Machine-learning estimates, not calculations

Ni3P (110) [I-4]/TmAu (111) [Pm-3m] interface by ML-predicted r2SCAN+rVV10 -> separation work 2.77 J m⁻²
Co2Si (101) [Pnma]/Li2Se (111) [Fm-3m] interface by ML-predicted r2SCAN+rVV10 (remark: this method failed a lab check: work of separation) -> separation work 1.07 J m⁻²
Cmcm V2B3(111) on Cmcm ScSi(001) by ML-predicted r2SCAN+rVV10 -> separation work 2.61 J m⁻²
Sr (10-11) [P63/mmc]/RbHoO2 (10-14) [R-3m] interface by ML-predicted r2SCAN+rVV10 (remark: this method failed a lab check: work of separation) -> separation work 0.79 J m⁻²
Cmcm SrSn(010) on Cmcm YSi(111) by ML-predicted r2SCAN+rVV10 -> separation work 1.08 J m⁻²
Pd3S (111) [Cmcm]/CaMg2As2 (10-11) [P-3m1] interface by ML-predicted r2SCAN+rVV10 (remark: this method failed a lab check: work of separation) -> separation work 1.93 J m⁻²
Mo5Si3 (100) [I4/mcm]/TaC (100) [Fm-3m] interface by ML-predicted r2SCAN+rVV10 -> separation work 3.18 J m⁻²
Mg (0001)–antifluorite-type Li2O (110) interface by ML-predicted r2SCAN+rVV10 (remark: this method failed a lab check: a work of adhesion's change between two substrates) -> ideal work of separation (W_sep) 0.77 J m⁻²
SrMg (110) [Pm-3m]/LaMg3 (110) [Fm-3m] interface by ML-predicted r2SCAN+rVV10 -> separation work 1.29 J m⁻²
TaN (100) [Fm-3m]/Ti3AlN (110) [Pm-3m] interface by ML-predicted r2SCAN+rVV10 -> separation work 3.82 J m⁻²
Cu (111)–rock salt-type HfC (110) interface by ML-predicted r2SCAN+rVV10 (remark: this method has passed no lab check, and failed one on pairs that react) -> ideal work of separation (W_sep) 3.62 J m⁻²
P-6m2 MoC(11-20) on Cmc21 Si2N2O(100) by ML-predicted r2SCAN+rVV10 (remark: this method failed a lab check: work of separation) -> separation work 3.11 J m⁻²
ZrGe2 (001) [Cmcm]/MgAg (110) [Pm-3m] interface by ML-predicted r2SCAN+rVV10 -> separation work 1.74 J m⁻²
TaBO4 (100) [I41/amd]/ThO2 (110) [Fm-3m] interface by ML-predicted r2SCAN+rVV10 -> separation work 1.2 J m⁻²
P4/nmm TaMoN(001) on Fddd Sc2Se3(001) by ML-predicted r2SCAN+rVV10 (remark: this method failed a lab check: work of separation) -> separation work 0.89 J m⁻²
WSi2 (001) [I4/mmm]/Ti9Se2 (100) [Pbam] interface by ML-predicted r2SCAN+rVV10 -> separation work 4.45 J m⁻²
Hf3Si2 (100) [P4/mbm]/Co (111) [Fm-3m] interface by ML-predicted r2SCAN+rVV10 -> separation work 3.69 J m⁻²
In (001) [I4/mmm]/PtSi (100) [Pnma] interface by ML-predicted r2SCAN+rVV10 -> separation work 2.09 J m⁻²
RhSi (100) [P213]/NbC (100) [Fm-3m] interface by ML-predicted r2SCAN+rVV10 -> separation work 2.77 J m⁻²
TaRu (101) [P4/mmm]/Pd (100) [Fm-3m] interface by ML-predicted r2SCAN+rVV10 -> separation work 4.95 J m⁻²
R3m InSe(0001) on I-42d CdGeAs2(110) by ML-predicted r2SCAN+rVV10 -> separation work 0.21 J m⁻²
Nb2AlC (0001) [P63/mmc]/CoSn2 (100) [I4/mcm] interface by ML-predicted r2SCAN+rVV10 -> separation work 3.03 J m⁻²
Mo (110) [Im-3m]/In6WO12 (12-3-1) [R-3] interface by ML-predicted r2SCAN+rVV10 (remark: this method failed a lab check: work of separation) -> separation work 2.88 J m⁻²
Mn2Au (001) [I4/mmm]/V2C (111) [Pbcn] interface by ML-predicted r2SCAN+rVV10 -> separation work 4.03 J m⁻²
RbDyS2 (0001) [R-3m]/K2PtCl6 (111) [Fm-3m] interface by ML-predicted r2SCAN+rVV10 -> separation work 0.4 J m⁻²
SrCO3 (001) [Pnma]/K3Sb (0001) [P63/mmc] interface by ML-predicted r2SCAN+rVV10 -> separation work 0.72 J m⁻²
Pm-3m TmAu(100) on Pm-3m Ni3Si(111) by ML-predicted r2SCAN+rVV10 -> separation work 3.49 J m⁻²
Fd-3m YIr2(111) on Pm-3m TbMg(110) by ML-predicted r2SCAN+rVV10 -> separation work 2.85 J m⁻²
P63/mmc C(0001) on Pnma PtGe(101) by ML-predicted r2SCAN+rVV10 -> separation work 0.38 J m⁻²
TaO2 (100) [P42/mnm]/FeRh (110) [Pm-3m] interface by ML-predicted r2SCAN+rVV10 -> separation work 1.44 J m⁻²
CoAl (110) [Pm-3m]/ZrMo2 (110) [Fd-3m] interface by ML-predicted r2SCAN+rVV10 -> separation work 4.21 J m⁻²
Co2Si (101) [Pnma]/KPrS2 (0001) [R-3m] interface by ML-predicted r2SCAN+rVV10 (remark: this method failed a lab check: work of separation) -> separation work 0.58 J m⁻²